Values estimated by a neural network for possibly hypothetical materials.

| Crystal | Space group | Method | Formation energy [eV atom⁻¹] |
|---|---|---|---|
| hafnium platinum boride HfPt₁₁B | C2/m, #12 | ML-DFT (r2SCAN) | -0.38 |